A fitted model's guesses for known or invented materials (not calculations).

Formula  Method  Remark  Electron barrier height [eV]
P63/mmc La(0001) on R-3m B(10-11)  ML-r2SCAN+rVV10 with HSE06 band edges  this method failed a lab check  1.27
film of Au(100) on SnS2(0001)  ML-r2SCAN+rVV10 with HSE06 band edges  this method failed a lab check  0.29
film of Co2AlSi2(0001) on Li3Sb(111)  ML-r2SCAN+rVV10 with HSE06 band edges  this method failed a lab check  0.78
Im-3m W(100) on Pnma LaAsTe(101)  ML-r2SCAN+rVV10 with HSE06 band edges  this method failed a lab check  0.14
Fd-3m PrMg2(110) on P63/mmc MoSe2(0001)  ML-r2SCAN+rVV10 with HSE06 band edges  this method failed a lab check; 4f levels left out  0.48
film of TaC(100) on InGaP2(001) [zincblende (100)]  ML-r2SCAN+rVV10 with HSE06 band edges  this method failed a lab check  0.97
film of Mo5Si3(101) on InGaP2(100) [zincblende (110)]  ML-r2SCAN+rVV10 with HSE06 band edges  this method failed a lab check  0.81
film of WN(0001) on InGaSb2(100) [zincblende (110)]  ML-r2SCAN+rVV10 with HSE06 band edges  this method failed a lab check  -0.21
film of NbPd3(001) on SrTe(100)  ML-r2SCAN+rVV10 with HSE06 band edges  this method failed a lab check  0.42
film of Pd2Ge(10-10) on Cu3VSe4(100)  ML-r2SCAN+rVV10 with HSE06 band edges  this method failed a lab check  0.65
film of Ti(10-10) on LiO(0001)  ML-r2SCAN+rVV10 with HSE06 band edges  this method failed a lab check  2.16
film of FePt(001) on AlInAs2(100) [zincblende (110)]  ML-r2SCAN+rVV10 with HSE06 band edges  this method failed a lab check  0.51
film of Zr3O(0001) on MgTiO3(0001)  ML-r2SCAN+rVV10 with HSE06 band edges  this method failed a lab check  0.45
P4/mmm TiAl(101) on C2/m As2Te3(001)  ML-r2SCAN+rVV10 with HSE06 band edges  this method failed a lab check  0.06
I4/mmm TiAl3(112) on I41/amd ThCl4(101)  ML-r2SCAN+rVV10 with HSE06 band edges  this method failed a lab check  1.08
film of ScPt(110) on SiO2(100) [P4_12_12]  ML-r2SCAN+rVV10 with HSE06 band edges  this method failed a lab check  2.74